Machine-learning estimates, not calculations

Q: What does ML-r2SCAN+rVV10 give for the Pnma Ni2Ge(101)/P63/mcm Y5Ge3(0001) interface?
A: The work of separation is 2.92 J/m².

Task: estimate the ML-r2SCAN+rVV10 result for the I41/a SrZnF4(112)/I-42m Ag2BaGeS4(100) interface.
Answer: work of separation 0.75 J/m²

Task: estimate the ML-r2SCAN+rVV10 result for the Pm-3m AuZn(110)/I41md NbAs(101) interface.
Answer: work of separation 2.18 J/m²

Task: estimate the ML-r2SCAN+rVV10 result for the I4/mcm Zr2Si(101)/P63mc BeO(10-10) interface (remark: this method failed a lab check: work of separation).
Answer: work of separation 1.09 J/m²

Q: What does ML-r2SCAN+rVV10 give for the P6/mmm FeSn(10-10)/Pm-3m PrCd(100) interface?
A: The work of separation is 2.74 J/m².

Task: estimate the ML-r2SCAN+rVV10 result for Pm-3n V3Sb(111) on Pbcn W2C(101).
Answer: work of separation 5.41 J/m²

Q: What does ML-r2SCAN+rVV10 give for the P63/mmc Nb2GaC(0001)/Immm RbO(011) interface (remark: this method failed a lab check: work of separation)?
A: The work of separation is 0.49 J/m².

Q: What does ML-r2SCAN+rVV10 give for the P4/mmm BaNb4O6(001)/Fm-3m K2PtCl6(100) interface (remark: this method failed a lab check: work of separation)?
A: The work of separation is 0.95 J/m².

Task: estimate the ML-r2SCAN+rVV10 result for the P4/mbm V3B2(110)/R-3m RbSmS2(10-14) interface (remark: this method failed a lab check: work of separation).
Answer: work of separation 2.13 J/m²

Task: estimate the ML-r2SCAN+rVV10 result for Pm-3m YPd3(110) on Pn-3m Cu2O(110) (remark: this method failed a lab check: work of separation).
Answer: work of separation 2.92 J/m²

Q: What does ML-r2SCAN+rVV10 give for the P3121 GaAsO4(0001)/P3121 AlPO4(0001) interface?
A: The work of separation is 2.32 J/m².

Q: What does ML-r2SCAN+rVV10 give for the Cmcm ZrGe2(021)/Pm-3m LaMg(110) interface?
A: The work of separation is 2.54 J/m².

Q: What does ML-r2SCAN+rVV10 give for P63/mmc Zr(0001) on R-3c ZnCO3(10-14) (remark: this method failed a lab check: work of separation)?
A: The work of separation is 1.81 J/m².

Task: estimate the ML-r2SCAN+rVV10 result for CuPd(110) on a TiAl-terminated antiperovskite-type Ti3AlC(111) substrate (remark: this method has passed no lab check, and failed one on pairs that react).
Answer: work of separation 4.4 J/m²

Task: estimate the ML-r2SCAN+rVV10 result for the R-3c LaCuO3(10-14)/I4/mmm TiGa3(112) interface.
Answer: work of separation 3.06 J/m²

Task: estimate the ML-r2SCAN+rVV10 result for the P63/mmc Pt2Si3(10-10)/Cmcm ScGe(010) interface.
Answer: work of separation 2.24 J/m²

Task: estimate the ML-r2SCAN+rVV10 result for the P4/mmm MnAl(001)/R-3m LiCoO2(0001) interface (remark: this method failed a lab check: work of separation).
Answer: work of separation 1.48 J/m²

Q: What does ML-r2SCAN+rVV10 give for the Pnma LaGaO3(001)/F-43m VFeSb(110) interface?
A: The work of separation is 2.28 J/m².

Q: What does ML-r2SCAN+rVV10 give for the I4/mmm Ca4Bi2O(001)/Pm-3m TlCl(100) interface?
A: The work of separation is 0.37 J/m².

Task: estimate the ML-r2SCAN+rVV10 result for the C2/m TaTe2(20-1)/I4/mmm NbGa3(101) interface.
Answer: work of separation 1.1 J/m²

Q: What does ML-r2SCAN+rVV10 give for R-3m NaTmS2(10-14) on P-43m Cu3TaSe4(100)?
A: The work of separation is 0.8 J/m².

Task: estimate the ML-r2SCAN+rVV10 result for Cmc21 MoP2(111) on Fm-3m Co(111).
Answer: work of separation 3.53 J/m²

Task: estimate the ML-r2SCAN+rVV10 result for the Pm-3m VRh3(110)/Fm-3m TaC(100) interface.
Answer: work of separation 3.35 J/m²

Task: estimate the ML-r2SCAN+rVV10 result for the Pm-3m K3OI(110)/P21/m ZrSe3(001) interface.
Answer: work of separation 0.33 J/m²